## Ag20Ga3InMg6Y18 in P4/mmm, no. 123
ML-DFT (r2SCAN) results
G: 28.7 GPa

## amorphous ZrTaB alloy (atomic ratio Zr:Ta:B = 55:9:36)
ML-DFT (r2SCAN) results
remark: a learned potential made the glass
formation energy per atom (E_form): -0.26 eV atom⁻¹

## Sb4Se2S in R-3m, no. 166
ML-r2SCAN+rVV10, from the Fermi surface results
⟨ħω_p⟩: 0.80 eV

## Au2AgMgY3Si2 in Amm2, no. 38
ML-DFT (r2SCAN) results
K0: 93 GPa